Estimates for ideal, clean interfaces

formula & theory & remark & work of interfacial separation [J/m²] \\
\hline
P63/mmc Hf(0001) on I4/mcm Ta2Ni(110) & ML-r2SCAN+rVV10 & - & 4.64 \\
TbMg(100) (Pm-3m)/GaN(10-10) (P63mc) interface & ML-r2SCAN+rVV10 & this method failed a lab check: work of separation & 3.03 \\
ScPt(110) (Pm-3m)/Ti2InN(0001) (P63/mmc) interface & ML-r2SCAN+rVV10 & - & 3.63 \\
V2C(110) (Pbcn)/Ta(110) (Im-3m) interface & ML-r2SCAN+rVV10 & - & 4.48 \\
HgF2(110) (Fm-3m)/Si3N4(10-10) (P31c) interface & ML-r2SCAN+rVV10 & - & 2.7 \\
Er2O2Se(01-11) (P-3m1)/AlGaN2(100) (Pmc21) [wurtzite (11-20)] interface & ML-r2SCAN+rVV10 & - & 1.5 \\
P63/mmc Ti2AlN(0001) on P-3m1 SrMg2As2(10-11) & ML-r2SCAN+rVV10 & this method failed a lab check: work of separation & 1.88 \\
Cu2SnTe3(121) (Imm2)/Sr4P2O(101) (I4/mmm) interface & ML-r2SCAN+rVV10 & this method failed a lab check: work of separation & 1.01 \\
NbRh3(110) (Pm-3m)/YPtSb(110) (F-43m) interface & ML-r2SCAN+rVV10 & this method failed a lab check: work of separation & 3.31 \\
Ru7B3(10-10) (P63mc)/Ni2Si(100) (Pnma) interface & ML-r2SCAN+rVV10 & - & 4.36 \\
P-3m1 Hf2N2S(0001) on P63mc AlN(0001)A & ML-r2SCAN+rVV10 & - & 3.48 \\
IrGe(101) (Pnma)/LaSeF(0001) (P63/mmc) interface & ML-r2SCAN+rVV10 & this method failed a lab check: work of separation & 0.94 \\